CaYAl3O7 (P21), 300 K; ML-r²SCAN; frequency below which phonons contribute 50% of κ_L 97 1/cm
Cs3NaGa3AuO8 (Cc), at 300 K; ML-r²SCAN; frequency below which phonons contribute 50% of κ_L 35.4 1/cm
GdUSn6Se3O22 (Ccce), 300 K; ML-r²SCAN; frequency below which phonons contribute 50% of κ_L 54.4 1/cm
LiBaSb (P63/mmc), 300 K; ML-r2SCAN+rVV10; frequency below which phonons contribute 50% of κ_L 55.7 1/cm
Sr2NbWN5 (P-1), 300 K; ML-r²SCAN; frequency below which phonons contribute 50% of κ_L 50.2 1/cm
Ba2BiInS5 (Cmc21), 300 K; ML-r2SCAN+rVV10; frequency below which phonons contribute 50% of κ_L 34.1 1/cm
Sc3GaO6 (R-3), 300 K; ML-r²SCAN; frequency below which phonons contribute 50% of κ_L 84.2 1/cm
Rb2SrP2Au2O10 (P-42m), 300 K; ML-r²SCAN; frequency below which phonons contribute 50% of κ_L 37.7 1/cm
TiSi39C40 (Pm), 300 K; ML-r²SCAN; frequency below which phonons contribute 50% of κ_L 131 1/cm
diniobium pentoxide (Nb2O5) (Cm), 300 K; ML-r²SCAN; frequency below which phonons contribute 50% of κ_L 63.5 1/cm
trirubidium arsenate (Rb3AsO4) (P63), 300 K; ML-r²SCAN; frequency below which phonons contribute 50% of κ_L 29.9 1/cm
Mg2Be3Sb2P6 (Pbcm), 300 K; ML-r2SCAN+rVV10; frequency below which phonons contribute 50% of κ_L 55.7 1/cm
Bi2Ga3S7 (Cmc21), at 300 K; ML-r2SCAN+rVV10; frequency below which phonons contribute 50% of κ_L 23.9 1/cm
CaNiO(AsO4) (P212121), 300 K; ML-r2SCAN+U; frequency below which phonons contribute 50% of κ_L 59.1 1/cm
Cs2BeCuWCl10 (Imm2), 300 K; ML-r2SCAN+U+rVV10; frequency below which phonons contribute 50% of κ_L 22.8 1/cm
calcium bromide chloride (CaBrCl) (C2), 300 K; ML-r2SCAN+rVV10; frequency below which phonons contribute 50% of κ_L 37.8 1/cm